# Machine-learning estimates for materials that may not exist (not simulated directly)

With ML-r²SCAN, we obtain for tetragonal Li2BaGeTe4 in I-42m, #121 a directionally averaged lattice thermal conductivity κ_l at room temperature for a monoisotopic composition (Peierls–Boltzmann equation, r2SCAN) of 1.66 W/mK.

Calculations on triclinic MgFe4O5 in P-1, #2 (at 300 K) with ML-r2SCAN+U yield a κ_L (isotopically pure) of 8.2 W/mK.